{"compound": "tetragonal GaScGe2", "space_group": "No. 129", "method": "ML-r²SCAN", "imaginary part of the dielectric function at 633 nm": 30.9}
{"compound": "triclinic C13H16P4La4S", "space_group": "No. 2", "method": "ML-r2SCAN+rVV10 shifted to the HSE06 gap", "refractive index n (λ = 589 nm)": 2.25}
{"compound": "triclinic B18H10Ca2CuO14", "space_group": "No. 2", "method": "ML-r2SCAN+rVV10 shifted to the HSE06 gap", "α at 589 nm (direct transitions only) [per μm]": 0.0}
{"compound": "trigonal InCa3N3(01-11) slab", "space_group": "No. 143", "system": "from the bulk band edges", "method": "ML-r2SCAN+rVV10", "conduction band minimum below the vacuum level [eV]": 2.28}
{"compound": "triclinic Ga2Li6Sr5Rb2F24", "space_group": "No. 2", "method": "ML-r2SCAN shifted to the HSE06 gap", "direct absorption edge (α = 1 μm⁻¹) [eV]": 9.00}
{"compound": "trigonal AlGeO3", "space_group": "No. 162", "method": "ML-r²SCAN", "highest phonon frequency ω_max [1/cm]": 860}
{"compound": "CdI2", "space_group": "P-3m1", "method": "ML-r2SCAN+rVV10", "vib. free energy (100 K) [meV atom⁻¹]": 1.9}
{"compound": "monoclinic Ra2ZnBa2", "space_group": "No. 12", "method": "ML-r²SCAN", "dip reflectance [%]": 44.5}